# Estimates from a network trained on simulations for real and hypothetical materials

We ran ML-r2SCAN meta-GGA on the interface between titanium carbide and 3C-SiC (110) and found that its interface energy is 2.25 J/m².
We ran ML-r2SCAN meta-GGA on the interface between nickel and aluminum nitride (0001̄) and found that its interface energy is 2.61 J/m².
When the interface between dimolybdenum carbide and indium arsenide (110) is calculated with ML-r2SCAN meta-GGA, the interface energy is 1.62 J/m².
We ran ML-r2SCAN meta-GGA on the interface between holmium and β-Ga₂O₃ (100) and found that its interface energy is -6.92 J/m².
We ran ML-r2SCAN meta-GGA on Ta5As4 on Si(111), with segregated Y and found that its interface energy is 0.55 J/m².
When the interface between Y₃Si₅ and 3C-SiC (110) is calculated with ML-r2SCAN meta-GGA, the interface energy is 1.98 J/m².
When the interface between vanadium diantimonide and InAlAs₂ (001) is calculated with ML-r2SCAN meta-GGA, the interface energy is 0.79 J/m².
When the interface between nickel arsenide and SiGe (110) is calculated with ML-r2SCAN meta-GGA, the interface energy is 0.73 J/m².
When the interface between niobium dihydride and cadmium sulfide (0001̄) is calculated with ML-r2SCAN meta-GGA, the interface energy is 0.19 J/m².
When the interface between HfSn and aluminum arsenide (001) is calculated with ML-r2SCAN meta-GGA, the interface energy is 0.55 J/m².
When the interface between osmium and 4H-SiC (0001) is calculated with ML-r2SCAN meta-GGA, the interface energy is 1.93 J/m².
When the interface between IrGa and SiGe (001) is calculated with ML-r2SCAN meta-GGA, the interface energy is 0.24 J/m².
When AuAl2 on β-Ga2O3(-201) is calculated with ML-r2SCAN meta-GGA, the interface energy is -2.48 J/m².
When the interface between Nb₃Sb and AlGaN₂ (101̄0) is calculated with ML-r2SCAN meta-GGA, the interface energy is 1.48 J/m².
When WRh3 on CdTe(001) is calculated with ML-r2SCAN meta-GGA, the interface energy is 1.07 J/m².
When the interface between zirconium monohydride and aluminum antimonide (110) is calculated with ML-r2SCAN meta-GGA, the interface energy is 0.32 J/m².
We ran ML-r2SCAN meta-GGA on the interface between Ni₂Ga₃ and silicon (110), with segregated H and found that its interface energy is 0.92 J/m².
When the interface between Hf₂Ni and silicon (111), with segregated Al is calculated with ML-r2SCAN meta-GGA, the interface energy is -0.21 J/m².
When the interface between NbAu₂ and InAlP₂ (110) is calculated with ML-r2SCAN meta-GGA, the interface energy is 1.03 J/m².
We ran ML-r2SCAN meta-GGA on YCu2 on Cd2SeTe(110) and found that its interface energy is -0.90 J/m².
When the interface between nickel disilicide and germanium (111) is calculated with ML-r2SCAN meta-GGA, the interface energy is 0.67 J/m².
When the interface between YRh₅ and gallium antimonide (001) is calculated with ML-r2SCAN meta-GGA, the interface energy is -0.93 J/m².
When the interface between ScRu and β-Ga₂O₃ (100) is calculated with ML-r2SCAN meta-GGA, the interface energy is -2.95 J/m².
When the interface between trivanadium silicide and Ga₂AsSb (001) is calculated with ML-r2SCAN meta-GGA, the interface energy is 0.98 J/m².